Machine-learning estimates, not calculations

compound & method & remark & work of separation [J/m²] \\
\hline
P63/mmc BN(0001) on Pnma Sb2S3(100) & surrogate r²SCAN+rVV10 & - & 0.2 \\
Re (0001) on top of rock salt-type LiCl (001) & surrogate r²SCAN+rVV10 & this method failed a lab check: a work of adhesion's change between two substrates & 0.3 \\
Co (0001) on top of B-terminated rhenium diboride-type ReB$_2$ (0001) & surrogate r²SCAN+rVV10 & this method has passed no lab check, and failed one on pairs that react & 4.1 \\
Pnma Sb2Se3(100) on Fd-3m Mg2GeO4(110) & surrogate r²SCAN+rVV10 & - & 0.7 \\